Approximate values from a learned model for real and hypothetical materials (not simulated directly).

ML-r2SCAN+rVV10 with HSE06 band edges run on NbRuSb(110) [F-43m]/Mg₂Si(110) [Fm-3m] heterojunction finished: E_c(NbRuSb) - E_c(Mg₂Si) = 0.46 eV
ML-r2SCAN+rVV10 run on TiAl(101) on NbSi2(11−21) (C40 structure) (remark: this method failed a lab check) finished: wetting angle θ = 44 °